Machine-learning estimates.

Calculations on the β-Al1.25In0.25Ga0.5O3/β-Al0.5In0.25Ga1.25O3 interface, strained to β-Ga2O3 (010) with an ML model of a dielectric-dependent hybrid with spin–orbit coupling (remark: this method failed a lab check) yield a VBO (β-Al1.25In0.25Ga0.5O3 relative to β-Al0.5In0.25Ga1.25O3) of -0.24 eV.
Calculations on amorphous 55.8SiO2·31.6MgO·5.3Ta2O5·7.4TiO2 with ML-HSE06 (remark: a learned potential made the glass) yield a predicted E_gap (incl. tail states) of 4.66 eV.
Calculations on amorphous Hf49Mg28Lu23 oxide with ML-r²SCAN+rVV10 (remark: a learned potential made the glass) yield a formation energy relative to the pure elements of -3.57 eV per atom.
With ML-r²SCAN+rVV10, we obtain for Ba(110) on ZrSi2(001) (C49 structure) (remark: this method failed a lab check) a work of interfacial separation per unit area of 1.72 J/m^2.
Calculations on Pm-3m HoRh(100) on F-43m BeSe(110) with ML-r²SCAN+rVV10 with HSE06 band edges (remark: this method failed a lab check; 4f levels left out) yield an Ec − EF at the interface of 1.37 eV.
Calculations on amorphous 54ZrO2·39SiO2·7SrO with ML-r²SCAN+rVV10 (remark: a learned potential made the glass) yield a ρ of 4.14 g/cm3.
Calculations on Hg3Sn4BeK8Se4S12 (C2) with ML-r²SCAN+rVV10 yield a predicted Eg of 2.16 eV.
Calculations on R-3m LiRhO2(0001) on Pca21 HfO2(110) with ML-r²SCAN+rVV10 with HSE06 band edges yield a VBO (LiRhO2 relative to HfO2) of 1.27 eV.